ML-r2SCAN+rVV10 predicts that an Ir(110) contact to ML WS₂ has a unrelaxed work of separation of 1.76 J/m².
ML-r2SCAN+U, with HSE06's ε∞ predicts that Fe₂O₆Te in Pbcn has a static permittivity of 17.3.